1. CeCo2Rh2Se2O7 (space group P42/mnm): ML-r2SCAN meta-GGA Debye temperature 387 K
2. NbRh (space group P4/mmm): ML-r2SCAN meta-GGA Debye temperature 373 K
3. V2Bi3 (space group C2/m): ML-r2SCAN meta-GGA Debye temperature 176 K
4. NaSb5Te8 (space group P2/m): ML-r2SCAN+rVV10 Debye temperature 167 K
5. Ti3ZnO (space group Cmcm): ML-r2SCAN meta-GGA Debye temperature 581 K
6. SrZnGeB3W2Au2 (space group P-6m2): ML-r2SCAN meta-GGA Debye temperature 331 K
7. Hf8FePd3 (space group C222): ML-r2SCAN meta-GGA Debye temperature 199 K
8. Sr2InGe3 (space group Cmcm): ML-r2SCAN meta-GGA Debye temperature 239 K
9. CuZn4 (space group I4/m): ML-r2SCAN meta-GGA Debye temperature 266 K
10. PdFeIr2 (space group C2/m): ML-r2SCAN meta-GGA Debye temperature 369 K
11. HfSb(PO4)3 (space group R3c): ML-r2SCAN meta-GGA Debye temperature 485 K
12. ScRuAg3 (space group Pm-3m): ML-r2SCAN meta-GGA Debye temperature 299 K